formula; symmetry; system; method; remark; result
amorphous Ge18S82; -; -; ML-r2SCAN+D3; a learned potential made the glass; E_form -0.11 eV per atom
lead lutetium oxide (Pb3Lu2O6); R-3c; -; ML-r2SCAN meta-GGA; -; high-frequency dielectric constant ε_∞ 5.11
ruthenium zinc hydride (RuZn2H6); Fm-3m; (100)-oriented surface; ML-r2SCAN meta-GGA; -; ionization potential (IP) 5.72 eV
SrAsS3; P1; (-112)-oriented surface, from the bulk band edges; ML-r2SCAN meta-GGA; -; ionization potential (IP) 5.80 eV
CdTe(110)/ZnF2(110) interface; -; -; ML-r2SCAN+rVV10; this method failed a lab check; separation work 0.46 J m-2
calcium rhodium copper silicide (Ca2RhCu3Si4); P-4m2; -; ML-r2SCAN meta-GGA; -; shear modulus G 50 GPa
In4Se3N; P63mc; neutral V(Se), Se-rich regime; ML-r2SCAN+rVV10; -; formation energy E_f 2.12 eV
Y2Te2S; Pmmn; -; ML-r2SCAN and r2SCAN+rVV10; -; static dielectric constant 15.7
La2Ga2BN5; Cmcm; -; ML-r2SCAN meta-GGA; -; high-frequency dielectric constant ε_∞ 6.84
iridium copper germanide (IrCuGe4); I4/mcm; (100)-oriented surface; ML-r2SCAN meta-GGA; -; surface energy per unit area 0.88 J m-2
magnesium copper oxide (MgCu2O3); P21/m; -; ML-r2SCAN meta-GGA; -; isotope-pure κ_ph at T = 300 K, averaged over directions (BTE, r2SCAN) 13.8 W m-1 K-1
Mn12V3In3CoPt; P4mm; -; ML-r2SCAN meta-GGA; -; predicted E_g 0.00 eV
Sr3Hg8TiNb3O13; P4mm; -; ML-r2SCAN+rVV10; -; predicted E_g 0.00 eV
CuAl(001)/SrO(100) interface; -; -; ML-r2SCAN+rVV10 with HSE06 band edges; this method failed a lab check; n-type SBH 1.28 eV
Sc3Ir2Mg3; P-62m; -; ML-r2SCAN meta-GGA; -; predicted E_g 0.00 eV
lead tin oxide (PbSn3O8); Cmmm; -; ML-r2SCAN0; -; static dielectric constant 12.0
RbNiO2; Cm; Rb and Ni on each other's sites, charge: 0; ML-r2SCAN+U; -; site-exchange energy for two neighboring atoms 3.64 eV
amorphous Ni79Y21 oxynitride with 59% N; -; -; ML-r2SCAN+rVV10; a learned potential made the glass; Young's modulus E 107 GPa
HNdTi2O6; Pmc21; -; ML-HSE06 hybrid DFT; 4f levels left out; predicted E_g 4.52 eV
TbAs(100)/SiC(110) (F-43m) interface; -; -; ML-r2SCAN+rVV10; this method failed a lab check; separation work 1.53 J m-2
LaSiO; P4/nmm; -; ML-r2SCAN meta-GGA; -; ΔH_f -2.20 eV per atom
tin bismuth selenide (SnBi8Se); R3m; (0001)-oriented surface; ML-r2SCAN+rVV10; -; surface energy per unit area 0.30 J m-2
strontium antimonide (Sr3Sb4); Fdd2; Te(Sb), in the growth regime where the defect forms most readily; ML-r2SCAN+rVV10 with HSE06 band edges; further charges may be stable; defect formation energy at mid-gap 0.80 eV
HfSrZrOxNy glass (Hf:Sr:Zr = 70:19:11, O:N = 74:26); -; -; ML-r2SCAN+rVV10; a learned potential made the glass; E_form -3.11 eV per atom